Surrogate-model predictions

At the ML-predicted r2SCAN+rVV10 level, PtTe2 (0001) (P-3m1)/Ca2GeO4 (101) (Pnma) (remark: this method failed a lab check: work of separation) shows a work per unit area to separate the interface into two free surfaces of 0.4 J/m^2.
At the ML-predicted r2SCAN+rVV10 level, Nb2AlC (0001) (P63/mmc)/Si2N2O (110) (Cmc21) (remark: this method failed a lab check: work of separation) shows a work per unit area to separate the interface into two free surfaces of 2.8 J/m^2.
According to ML-predicted r2SCAN+rVV10, RbHoS2 (0001) (R-3m)/InSiTe3 (0001) (P-31m) has a work per unit area to separate the interface into two free surfaces of 0.3 J/m^2.
At the ML-predicted r2SCAN+rVV10 level, Se (10-10) (P3121)/SrS (100) (Fm-3m) shows a work per unit area to separate the interface into two free surfaces of 0.4 J/m^2.
According to ML-predicted r2SCAN+rVV10, Nb3Si (100) (P42/n)/Nb5Se4 (100) (I4/m) has a work per unit area to separate the interface into two free surfaces of 2.1 J/m^2.
According to ML-predicted r2SCAN+rVV10, R-3c Zr3O(0001) on Pm-3m VIr3(111) has a work per unit area to separate the interface into two free surfaces of 5.4 J/m^2.
At the ML-predicted r2SCAN+rVV10 level, an Al3Sc (111) coating on fluorite-structured CeO2 (111) (remark: this method failed a lab check: a work of adhesion's change between two substrates) shows a reversible work per unit area to separate the interface into two free surfaces of 1.9 J/m^2.
According to ML-predicted r2SCAN+rVV10, P21/m Nb2Se3(10-1) on P63/mmc Hf2S(0001) has a work per unit area to separate the interface into two free surfaces of 2.8 J/m^2.